These calculated values have been blurred a little, so none is exact

{"formula": "monoclinic hafnia", "sg": "P21/c, monoclinic", "case": "missing O atom adjacent to N at the O position (v_O–N_O)", "xc": "approximate HSE06 hybrid DFT", "E_CBM - E(+/0) [eV]": 2.12}
{"formula": "HZO", "sg": "Pc, monoclinic", "case": "Sr at the Hf position adjacent to Sc at the Hf position (Sr_Hf–Sc_Hf), an ordered alloy", "xc": "approximate HSE06 hybrid DFT", "remark": "the host may rearrange around Sc_Hf–Sr_Hf(+2); the host may rearrange around Sc_Hf–Sr_Hf(+1)", "E_CBM - E(2+/+) [eV]": 5.42}